Neural-network predictions for known or invented materials (not calculations)

ML-r2SCAN gives a neutral Ge monovacancy in monoclinic Co2GeP (No. 14) (in the germanium-rich limit) a defect formation energy of 2.44 eV.
ML-r2SCAN predicts that a neutral O monovacancy in monoclinic LiSi2BO6 (No. 4) (in the oxygen-rich limit) has a defect formation energy of 5.62 eV.
ML-r2SCAN gives a neutral Rb monovacancy in monoclinic V4Mg2RbS8O24 (No. 13) (in the rubidium-rich limit) a defect formation energy of 3.31 eV.
ML-r²SCAN+U gives a neutral Rb monovacancy in monoclinic AuRb2Br5 (No. 15) (in the rubidium-rich limit) a defect formation energy of 5.05 eV.
ML-r2SCAN gives a neutral Si monovacancy in rhombohedral AlSi2P (No. 160) (in the silicon-rich limit) a defect formation energy of 3.25 eV.
ML-r2SCAN gives a neutral Co vacancy in Mg2FeCo3 (P63/mmc) (Co-rich) a defect formation energy of 1.42 eV.
ML-r2SCAN gives a neutral Rh vacancy in Ca3Rh2Au (P4/mmm) (Rh-rich) a defect formation energy of 0.39 eV.
ML-r2SCAN gives a neutral O monovacancy in rhombohedral OsNi13O14 (No. 148) (in the oxygen-rich limit) a defect formation energy of 3.51 eV.